Machine-learning estimates, not calculations

* monoclinic HfO2 (space group P21/c), P_Hf-Te_O pair: estimated HSE06 (remark: shallow levels aren't counted) +1/-1 thermodynamic level (from VBM) 4.14 eV
* 3C-SiC (space group F-43m), vacancy on the Si sublattice as a nearest neighbour of an interstitial Cl atom: ML-HSE06 (remark: shallow levels aren't counted) 0/-1 thermodynamic level (from VBM) 1.93 eV